Surrogate-model predictions

Crystal  Theory  Remark  Work of separation [J/m²]
hexagonal Mo2GaC (0001)/tetragonal YB4 (100) interface  ML-predicted r2SCAN+rVV10  -  3.28
Fm-3m Cu(100) on P63/mmc WSe2(0001)  ML-predicted r2SCAN+rVV10  this method failed a lab check: work of separation  0.94
hexagonal Sc5Ge3 (10-10)/cubic PtAl (100) interface  ML-predicted r2SCAN+rVV10  -  3.2
rhombohedral PtCoO2 (01-12)/cubic RuAl (100) interface  ML-predicted r2SCAN+rVV10  -  3.27
Fm-3m Al(111) on I4/mcm Ta5Si3(110)  ML-predicted r2SCAN+rVV10  -  3.62
Pm-3m SrMg(111) on P-3m1 Ni2In3(10-10)  ML-predicted r2SCAN+rVV10  -  2.13
P4/mmm FePt(101) on I-42d CuAlTe2(110)  ML-predicted r2SCAN+rVV10  this method failed a lab check: work of separation  1.54
orthorhombic WP2 (010)/cubic Cu (110) interface  ML-predicted r2SCAN+rVV10  -  2.23
Pbcn Mo2C(101) on Fm-3m K2PtCl6(111)  ML-predicted r2SCAN+rVV10  this method failed a lab check: work of separation  1.78
tetragonal MoB (001)/hexagonal PtSn (10-10) interface  ML-predicted r2SCAN+rVV10  -  1.95
P63/mmc ScTe(10-13) on Pm-3m CoAl(111)  ML-predicted r2SCAN+rVV10  -  3.47
P63/mmc Ta4AlC3(0001) on C2/m Ta2Te3(20-1)  ML-predicted r2SCAN+rVV10  -  1.57
orthorhombic AlTaO4 (010)/hexagonal LaBr3 (11-20) interface  ML-predicted r2SCAN+rVV10  -  0.3
Pmmn Ag3Sn(100) on P-3m1 TiSe2(0001)  ML-predicted r2SCAN+rVV10  -  0.75
tetragonal Ta2Si (101)/orthorhombic BiInO3 (010) interface  ML-predicted r2SCAN+rVV10  this method failed a lab check: work of separation  2.76
Pnma GdAlO3(100) on R-3m CdCN2(01-12)  ML-predicted r2SCAN+rVV10  -  1.23